Machine-learning estimates, not calculations

monoclinic Ga1 In1 O4 Zn1 (P2/m), Na-Si pair (Na_Ga–Si_Zn), chemically ordered alloy by estimated DFT-HSE06 -> binding energy Eb (energy released on pairing) for Na_Ga^{0} + Si_Zn^{+2} → (Na_Ga–Si_Zn)^{+2} 0.54 eV
baddeleyite (ZrO2), Se-C pair (Se_O–C_i) by surrogate DFT-HSE06 -> binding energy Eb (energy released on pairing) for Fermi level at the host's own trapped hole's level -2.24 eV
4H-SiC, F-Te pair (F_Si–Te_C) by ML-predicted DFT-HSE06 -> binding energy Eb (energy released on pairing) for neutral defects 4.27 eV
MgO (Fm-3m), Lu on Mg's site next to a vacancy of O by ML-predicted DFT-HSE06 -> binding energy Eb (energy released on pairing) for neutral defects 0.78 eV
rutile SnO2 (P42/mnm), Re on Sn's site next to Re on Sn's site by ML-DFT-HSE06 -> binding energy Eb (energy released on pairing) for Re_Sn^{+1} + Re_Sn^{+1} → (Re_Sn–Re_Sn)^{+2} 0.15 eV
monoclinic Ga2O3, Be-Mo pair (Be_Ga–Mo_Ga) by estimated DFT-HSE06 -> binding energy Eb (energy released on pairing) for Be_Ga^{-1} + Mo_Ga^{0} → (Be_Ga–Mo_Ga)^{-1} 0.09 eV
Ga1 N1, C-C pair (C_Ga–C_i) by ML-DFT-HSE06 -> binding energy Eb (energy released on pairing) for Fermi energy at the valence band edge 2.02 eV
β-Si3N4 (P63/m), Br-vacancy pair (Br_N–V_N) by ML-estimated DFT-HSE06 -> binding energy Eb (energy released on pairing) for Br_N^{-2} + V_N^{-1} → (Br_N–V_N)^{-3} 1.86 eV